Surrogate-model predictions

ML-r2SCAN run on interface between Ir3Zr and amorphous ZrO2 (remark: a learned potential made the glass) finished: unrelaxed work of separation = 3.1 J/m²
ML-r2SCAN run on BeSnHg3Ge2S10 (Cc, no. 9) finished: shear modulus = 19 GPa
ML-r2SCAN run on KRaPO4 (Pcca, no. 54) (remark: without LO-TO splitting) finished: highest zone-center phonon = 1073 cm⁻¹
ML-r²SCAN+rVV10 run on Sr2CdInBi4 (I-4m2, no. 119), Cd/In site exchange, charge: 0 finished: energy to exchange two nearby atoms = 0.1 eV
ML-r2SCAN run on CrB/diamond(100) interface finished: interface energy = 4.7 J/m²
an ML model of a dielectric-dependent hybrid + SOC run on Sr0.5Ca0.5SnO3/PbZr0.75Sn0.25O3 interface (substrate: La0.5Y0.5Ga0.5Sc0.5O3(001)) (remark: this method failed a lab check) finished: electron barrier from the first layer into the second = -0.3 eV
ML-r2SCAN run on Bi2Se2Te (P63/mmc), (0001) surface finished: ionization energy = 5.9 eV
ML-HSE06 run on BaCuF4 (I4/mcm, no. 140) finished: static dielectric constant = 8
ML-r2SCAN run on MgScGaTiO6 (R3, no. 146) finished: electron effective mass = 6 electron masses
ML-r²SCAN+rVV10 run on MgSc6InGa5 (I4/mmm, no. 139) finished: bulk modulus = 79 GPa
ML-r2SCAN run on HfVN2 (P-31m, no. 162) finished: mean linear thermal expansion at 300 K = 6 ppm/K
ML-r²SCAN+rVV10 run on Pmmn Ag3Sn(100) on Fm-3m TaN(100) (remark: this method failed a lab check) finished: work of separation = 1.5 J/m²
ML-r²SCAN+rVV10 run on FrTmS2 (R-3m), at 300 K finished: isotopically pure lattice thermal conductivity = 4 W/(m K)
an ML model of a learned potential run on amorphous As13Ge18Se69 finished: density = 4.0 g/cm³
ML-r²SCAN+rVV10 with HSE06 band edges run on TiAl(101) on cubic ZnS(110) (remark: this method failed a lab check) finished: electron barrier = 0.9 eV
ML-r2SCAN run on VIrGe (F-43m), (100) surface finished: surface energy = 2.7 J/m²